crystal  functional  density [g/cm³]
amorphous Si0.8Ta0.13Y0.07O2.03  an ML model of a learned potential  3.0
amorphous Ga0.09As0.21Te0.29Se0.41  an ML model of a learned potential  4.8
amorphous Si0.6Ca0.27Y0.13O1.665  an ML model of a learned potential  3.0
amorphous Si0.58Ti0.33Mg0.09O1.91  an ML model of a learned potential  2.7
amorphous Si0.66Ti0.28Sc0.06O1.97  an ML model of a learned potential  2.6
amorphous Mg0.52Ge0.48O1.48  an ML model of a learned potential  3.5
amorphous silicon titanium scandium oxynitride (Ti/(Si+Ti+Sc) = 0.37, Sc/(Si+Ti+Sc) = 0.07, N/(N+O) = 0.15)  an ML model of a learned potential  3.0
amorphous Al0.6Sr0.26Si0.14O1.44  an ML model of a learned potential  3.2
amorphous As0.61Se0.12S0.27  an ML model of a learned potential  3.8
amorphous Sb52Al18Sc17La13 oxynitride with 21% N  an ML model of a learned potential  4.9
amorphous Si0.62Ta0.3Al0.08O2.11  an ML model of a learned potential  3.6
amorphous Ge–Te (10 at.% Ge and 90 at.% Te)  an ML model of a learned potential  5.6
amorphous As37Sb7S6Se32Te18  an ML model of a learned potential  4.6
amorphous Sc0.67Al0.28La0.05O1.5  an ML model of a learned potential  3.8
amorphous Ge0.2Te0.37S0.43  an ML model of a learned potential  3.9
amorphous Ga0.13As0.29S0.58  an ML model of a learned potential  3.2